Surrogate-model predictions

Crystal; Theory; Remark; Work of separation [J/m²]
Fd-3m YIr2(110) on P63/mmc Os(0001); ML-predicted r2SCAN+rVV10; -; 4.5
film of MoSi₂ (001) on ScAlN₂ (010) [wurtzite (10-10)]; ML-predicted r2SCAN+rVV10; this method failed a lab check: work of separation; 2.5
film of Pt (110) on La₂O₂Se (0001); ML-predicted r2SCAN+rVV10; this method failed a lab check: work of separation; 1.7
film of NbRh₃ (110) on Ru₂Si (010); ML-predicted r2SCAN+rVV10; -; 4.5
film of Cu₂SnTe₃ (101) on Cs₂PbCl₆ (111); ML-predicted r2SCAN+rVV10; this method failed a lab check: work of separation; 0.8
P42/nmc ZrO2(001) on I-4 Cu2ZnSnS4(100); ML-predicted r2SCAN+rVV10; -; 0.5
film of Nb₅Te₄ (110) on Co₂MnSi (111); ML-predicted r2SCAN+rVV10; -; 2.3
film of Cd (0001) on Bi₂Ru₂O₇ (111); ML-predicted r2SCAN+rVV10; -; 1
Nb(110) on Pd2Si(10−11) (Fe2P structure); ML-predicted r2SCAN+rVV10; this method has passed no lab check, and failed one on pairs that react; 3.5
film of TiAl₃ (001) on NbSb₂ (201̄); ML-predicted r2SCAN+rVV10; -; 2.4
film of MoC (101̄0) on Mo₃Si (110); ML-predicted r2SCAN+rVV10; -; 5
film of Ir₃Si (110) on CaF₂ (110); ML-predicted r2SCAN+rVV10; this method failed a lab check: work of separation; 0.7
F-43m NbRuSb(110) on Fm-3m Cs2PtCl6(110); ML-predicted r2SCAN+rVV10; -; 1.3
film of Ca₂Nb₂O₇ (110) on CuCl (110); ML-predicted r2SCAN+rVV10; -; 0.5
film of Co₂MnSi (110) on HfMo₂ (110); ML-predicted r2SCAN+rVV10; -; 4.3
film of ZrTe₃ (001) on ScNiSb (100); ML-predicted r2SCAN+rVV10; this method failed a lab check: work of separation; 1.3